Estimates for ideal, clean interfaces

Within estimated r2SCAN+rVV10, Tc(101̄0) [P6₃/mmc] grown on BaSnO₃(110) [Pm3̄m] (remark: this method failed a lab check: work of separation) is found to have a work of separation per unit area of 2.43 J m-2.
Within estimated r2SCAN+rVV10, Cu₃Au(111) in contact with GaN(112̄0) (remark: this method failed its lab check) is found to have an interface separation energy of 1.61 J m-2.
Within estimated r2SCAN+rVV10, Im-3m V(111) on F-43m BN(110) (remark: this method failed a lab check: work of separation) is found to have a work of separation per unit area of 3.14 J m-2.
Im-3m Cr(100) on Pm-3n Mo3Si(111) was studied in estimated r2SCAN+rVV10, where its work of separation per unit area equals 4.06 J m-2.
Within estimated r2SCAN+rVV10, Bi(0001) in contact with LiCl(001) (remark: this method failed a lab check: a work of adhesion's change between two substrates) is found to have an interface separation energy of 0.22 J m-2.
Within estimated r2SCAN+rVV10, Fm-3m Au(100) on Pnma ScAlO3(001) (remark: this method failed a lab check: work of separation) is found to have a work of separation per unit area of 0.9 J m-2.
Within estimated r2SCAN+rVV10, Ac(110) [Fm3̄m] grown on Sn(101) [I4₁/amd] is found to have a work of separation per unit area of 2.18 J m-2.
Within estimated r2SCAN+rVV10, Pd₄S(110) [P4̄2₁c] grown on ZrSi₂(001) [Cmcm] is found to have a work of separation per unit area of 4.18 J m-2.